Learned estimates of DFT results for real and hypothetical materials (not simulated directly)

monolayer BiOBr on CuZn(110)
functional: ML-r2SCAN+rVV10 with HSE06 band edges
remark: this method failed a lab check
n-type barrier height: -0.25 eV

monolayer InSe on NbN(100)
functional: ML-r2SCAN+rVV10 with HSE06 band edges
remark: this method failed a lab check
n-type barrier height: 0.27 eV

SnSe2 monolayer/Pt3Sn(111)
functional: ML-r2SCAN+rVV10 with HSE06 band edges
remark: this method failed a lab check
n-type barrier height: 0.01 eV

HfSe2 monolayer/Ru(10-11)
functional: ML-r2SCAN+rVV10 with HSE06 band edges
remark: this method failed a lab check
n-type barrier height: 0.29 eV

monolayer GaS on TaN(100)
functional: ML-r2SCAN+rVV10 with HSE06 band edges
remark: this method failed a lab check
n-type barrier height: 0.68 eV

monolayer PbI2 on CoSi2(111)
functional: ML-r2SCAN+rVV10 with HSE06 band edges
remark: this method failed a lab check
n-type barrier height: 0.74 eV

Bi2Se3 monolayer/Ag(110)
functional: ML-r2SCAN+rVV10 with HSE06 band edges
remark: this method failed a lab check
n-type barrier height: -0.89 eV

arsenene monolayer/Y(10-10)
functional: ML-r2SCAN+rVV10 with HSE06 band edges
remark: this method failed a lab check
n-type barrier height: 1.28 eV

phosphorene monolayer/NiAl(110)
functional: ML-r2SCAN+rVV10 with HSE06 band edges
remark: this method failed a lab check
n-type barrier height: 0.46 eV

PdSe2 monolayer/NiTe2
functional: ML-r2SCAN+rVV10 with HSE06 band edges
remark: this method failed a lab check
n-type barrier height: 0.92 eV

MoS2 monolayer/Re(10-10)
functional: ML-r2SCAN+rVV10 with HSE06 band edges
remark: this method failed a lab check
n-type barrier height: 0.74 eV

ZrSe2 monolayer/IrO2(110)
functional: ML-r2SCAN+rVV10 with HSE06 band edges
remark: this method failed a lab check
n-type barrier height: 0.71 eV